1. ordered CdTe₀.₇₅Se₀.₂₅ (P4̄3m, No. 215): ML-r2SCAN and r2SCAN+rVV10 static dielectric constant 10.5